{"formula": "Pbcn FeAl3Si2(001) on P42/mnm SnO2(110)", "xc": "ML-r2SCAN+rVV10 with HSE06 band edges", "remark": "this method failed a lab check", "electron barrier [eV]": -0.51}
{"formula": "trigonal Ti3O(10-10) contact on cubic SrF2(111)", "xc": "ML-r2SCAN+rVV10 with HSE06 band edges", "remark": "this method failed a lab check", "electron barrier [eV]": 1.52}
{"formula": "hexagonal Zr(10-11) contact on InSe(0001) [P-6m2]", "xc": "ML-r2SCAN+rVV10 with HSE06 band edges", "remark": "this method failed a lab check", "electron barrier [eV]": 0.77}
{"formula": "Fd-3m TiW(111) [bcc (111)] on P63mc InN(0001)A", "xc": "ML-r2SCAN+rVV10 with HSE06 band edges", "remark": "this method failed a lab check", "electron barrier [eV]": -0.78}
{"formula": "tetragonal Nb3Si2(110) contact on rhombohedral Te4O9(0001)", "xc": "ML-r2SCAN+rVV10 with HSE06 band edges", "remark": "this method failed a lab check", "electron barrier [eV]": 0.51}
{"formula": "tetragonal TiAl3(101) contact on hexagonal AcCl3(10-10)", "xc": "ML-r2SCAN+rVV10 with HSE06 band edges", "remark": "this method failed a lab check", "electron barrier [eV]": 1.65}
{"formula": "R-3m PtCoO2(0001) on R-3m KLaS2(0001), fit 2", "xc": "ML-r2SCAN+rVV10 with HSE06 band edges", "remark": "this method failed a lab check", "electron barrier [eV]": 2.78}
{"formula": "hexagonal Tb(0001) contact on cubic K2O(111)", "xc": "ML-r2SCAN+rVV10 with HSE06 band edges", "remark": "this method failed a lab check; 4f levels left out", "electron barrier [eV]": 2.13}
{"formula": "CrB-type NiB(010) contact on β-ThCl4(001), coincidence cell 2", "xc": "ML-r2SCAN+rVV10 with HSE06 band edges", "remark": "this method failed a lab check", "electron barrier [eV]": 1.50}
{"formula": "bcc Na(100) contact on half-Heusler ZrCoBi(100)", "xc": "ML-r2SCAN+rVV10 with HSE06 band edges", "remark": "this method failed a lab check", "electron barrier [eV]": 0.44}
{"formula": "B2 PrMg(100) contact on orthorhombic Si2N2O(110)", "xc": "ML-r2SCAN+rVV10 with HSE06 band edges", "remark": "this method failed a lab check; 4f levels left out", "electron barrier [eV]": 3.00}
{"formula": "AlB2-type ThNi2(0001) contact on trigonal SrMg2N2(0001)", "xc": "ML-r2SCAN+rVV10 with HSE06 band edges", "remark": "this method failed a lab check", "electron barrier [eV]": 1.85}
{"formula": "cubic ScPt(110) contact on orthorhombic RuGa2(010)", "xc": "ML-r2SCAN+rVV10 with HSE06 band edges", "remark": "this method failed a lab check", "electron barrier [eV]": 0.80}
{"formula": "Ccce AuSn4(010) on C2/m Al2O3(100)", "xc": "ML-r2SCAN+rVV10 with HSE06 band edges", "remark": "this method failed a lab check", "electron barrier [eV]": 2.77}
{"formula": "P63/mmc Zr(0001) on P21/c TaON(11-1)", "xc": "ML-r2SCAN+rVV10 with HSE06 band edges", "remark": "this method failed a lab check", "electron barrier [eV]": 0.34}
{"formula": "tetragonal W5Si3(100) contact on cubic PbTe(100)", "xc": "ML-r2SCAN+rVV10 with HSE06 band edges", "remark": "this method failed a lab check", "electron barrier [eV]": -0.23}